Estimated by a model fitted to DFT

| crystal | theory | remark | W_sep [J m⁻²] |
|---|---|---|---|
| R-3c Ni3C(01-12) on P4/mmm PdHg(101) | estimated r2SCAN+rVV10 | - | 3.01 |
| Pm-3m HfRu(111) on I4/mmm TiGa3(101) | estimated r2SCAN+rVV10 | - | 4.31 |
| Ti3O(0001) (P-31c)/ErMg(111) (Pm-3m) | estimated r2SCAN+rVV10 | - | 3.29 |
| ScSe(100) (Fm-3m)/LaZn5(10-10) (P6/mmm) | estimated r2SCAN+rVV10 | - | 1.2 |
| K2O(110) (Fm-3m)/Li3Sb(110) (Fm-3m) | estimated r2SCAN+rVV10 | - | 1.1 |
| Ga2O3(01-12) (R-3c)/ZrO2(001) (P42/nmc) | estimated r2SCAN+rVV10 | - | 2.39 |
| Au(001) on Li-ended LiAlO2(101) (γ-LiAlO2 structure) | estimated r2SCAN+rVV10 | this method failed a lab check: a work of adhesion's change between two substrates | 0.63 |
| ZrN(100) (Fm-3m)/Ni(111) (Fm-3m) | estimated r2SCAN+rVV10 | - | 3.02 |
| interface between Ir(111) and HfSiO4(100) (zircon type) | estimated r2SCAN+rVV10 | this method failed a lab check: a work of adhesion's change between two substrates | 1.37 |
| NbTe2(20-1) (C2/m)/Bi2Te2S(0001) (R-3m) | estimated r2SCAN+rVV10 | this method failed a lab check: work of separation | 0.28 |
| V3Ge(100) (Pm-3n)/ZrTe(10-10) (P-6m2) | estimated r2SCAN+rVV10 | - | 1.47 |
| interface between Sc(0001) and Si-ended Mo5Si3(110) (W5Si3 type) | estimated r2SCAN+rVV10 | this method has passed no lab check, and failed one on pairs that react | 3.59 |
| TaB2(10-11) (P6/mmm)/KLaO2(0001) (R-3m) | estimated r2SCAN+rVV10 | this method failed a lab check: work of separation | 0.45 |
| AuSn(10-10) (P63/mmc)/AlAs(100) (F-43m) | estimated r2SCAN+rVV10 | this method failed a lab check: work of separation | 1.49 |
| interface between Rh(001) and W2C(111) (ζ-Fe2N type) | estimated r2SCAN+rVV10 | this method has passed no lab check, and failed one on pairs that react | 4.93 |
| MoSi2(110) (I4/mmm)/SrGa2Te4(110) (Cccm) | estimated r2SCAN+rVV10 | this method failed a lab check: work of separation | 1.25 |